Estimates for ideal, clean interfaces

Within estimated r2SCAN+rVV10, rhombohedral aluminum fluoride (0001) on a corundum-type chromia (0001) substrate is found to have an interface separation energy of 1 J m⁻².